Neural-network predictions (not first-principles results):

Compound	Symmetry	Functional	me* [m_e]
C₂H₆N₄NaO₄P	C2/c	ML-r²SCAN+rVV10	3
silver tetrachloroaluminate	P2₁/c	ML-r2SCAN	0.5
Na₂LiZr₂AgF₁₂	P3m1	ML-r²SCAN+rVV10	2.7
Ba9Ti2Ni6W3O28	R3m	ML-r²SCAN+U	5
C₄F₁₀CaN₆OS₂	P2/c	ML-r²SCAN+rVV10	10
GdGa18B5N24	P1	ML-r2SCAN	0.3
Ba₆MgNi₂W₃O₁₈	I4/mmm	ML-r2SCAN	1.7
FeTi₃Nb₂O₁₂	Cmmm	ML-r²SCAN+U	1.5
Mg₁₀MnNbV₄O₁₆	P2₁/m	ML-r²SCAN+U	1.7
RbAsP₂O₈	P-3	ML-r2SCAN	1.5
VCl₂·2H₂O	P-1	ML-r²SCAN+U+rVV10	2.4
YH₂BrO₂	P4₁	ML-r²SCAN+rVV10	1.2
C₁₀H₂₂ZrO₂	C2/c	ML-r²SCAN+rVV10	15
Li4SiRhO6	P1	ML-r²SCAN+U	15
Mg₅MnS₆	C2/m	ML-r2SCAN	1.6
MgInIO6	P321	ML-r2SCAN	0.4
KCu(VO4)2	C2/m	ML-r2SCAN	4
H₁₂C₈SN₄O₃	P6₃/m	ML-r²SCAN+rVV10	5
NaAg₂PO₄	I-42m	ML-r2SCAN	0.4
PbHgIn2I4	C2/m	ML-r²SCAN+rVV10	0.3
RbAg₂RhF₆	P2/c	ML-r2SCAN	0.8
Sc₂TiSnO₆	P6₃/mcm	ML-r²SCAN+rVV10	1.7
FrRbZrO₃	C2/c	ML-r2SCAN	0.4
Ca₂BeZn₃Hg₄Te₁₀	P-1	ML-r²SCAN, without spin-orbit coupling, over all directions	0.15